Surrogate-model predictions for real and hypothetical materials:

Formula & Symmetry & Theory & Interband ε$_{2}$ at 0.5 eV \\
\hline
Ba2Pt3InGe4 & P-4m2 & ML-r2SCAN & 55 \\
hexagonal YNi$_{2}$Ag$_{3}$ & No. 191 & ML-r2SCAN & 73 \\
cubic HZrPt$_{2}$ & No. 225 & ML-r2SCAN & 44 \\
orthorhombic La$_{2}$AgAl$_{3}$ & No. 69 & ML-r2SCAN & 51 \\
Mg2Al4Ga3Cu3Au6 & P63/mmc & ML-r2SCAN & 119 \\
orthorhombic YGeSi & No. 74 & ML-r2SCAN & 65 \\
ScZn3Rh4Au24 & P21/m & ML-r2SCAN & 100 \\
Zr4V2Si5 & Ibam & ML-r2SCAN & 59 \\
monoclinic Ba$_{2}$Mg$_{2}$Ge$_{2}$N & No. 12 & ML-r2SCAN & 8 \\
tetragonal Ni$_{4}$PtAu$_{6}$ & No. 123 & ML-r2SCAN & 92 \\
monoclinic Ca$_{8}$Co$_{2}$N & No. 12 & ML-r2SCAN+rVV10 & 46 \\
monoclinic Zr$_{2}$Pt$_{2}$Ga & No. 15 & ML-r2SCAN & 78 \\
orthorhombic Ca$_{2}$Cu$_{3}$As$_{4}$ & No. 72 & ML-r2SCAN & 15 \\
orthorhombic AlPdRhIr & No. 47 & ML-r2SCAN & 73 \\
tetragonal Sc$_{3}$ZrOs$_{2}$ & No. 123 & ML-r2SCAN & 64 \\
ZnFeBiRu2C6 & I-4m2 & ML-r2SCAN & 21 \\